* Ti4Ni3Pd3 (space group Cmmm): ML-r2SCAN meta-GGA predicted bandgap energy 0.00 eV
* CsBe2(BO3)F2 (space group R32): ML-r2SCAN meta-GGA static dielectric constant κ 5.12
* Tb2Ti2O5S2 (space group I4/mmm), F on O's site, in the growth that favours it most: ML-r2SCAN with HSE06 band edges (remark: further charges may be stable) formation energy with the Fermi level at midgap -0.26 eV
* fcc aluminum(111)/tetragonal Ba2OTe(001) interface, coincidence cell 2: ML-r2SCAN+rVV10 with HSE06 band edges (remark: this method failed a lab check) electron injection barrier 0.76 eV
* MgZnSeS (space group R3m), N on S's site: ML-DD-RSH-CAM (remark: further charges may be stable) transition level ε(0/-) measured from the VBM 0.68 eV
* bilayer ZrCl2: ML-r2SCAN+rVV10 (remark: this method failed a lab check) ideal work of separation 0.251 J m-2
* a-Ga12Ge18Se33S37: ML-r2SCAN meta-GGA (remark: a learned potential made the glass) static dielectric constant 8.2
* C21H14BrNO (space group P-1), neutral Br vacancy, Br-rich: ML-r2SCAN+rVV10 defect formation enthalpy ΔH_f 2.24 eV
* CoNi3Al4 (space group P4/mmm): ML-r2SCAN meta-GGA G-modulus 96 GPa
* Er4GeS2 (space group #63), (010)-oriented surface: an ML model of the study of adsorption in HSE06 (starting from r2SCAN's structures) energy of nitrogen adsorption with the Heyd–Scuseria–Ernzerhof (HSE06) functional -2.27 eV
* Zr2Ti3Ru (space group #107): ML-r2SCAN meta-GGA unscreened plasma frequency 3.28 eV
* bcc titanium, single sulfur impurity atom: ML-r2SCAN meta-GGA solution energy referenced to the solute's elemental chemical potential -1.65 eV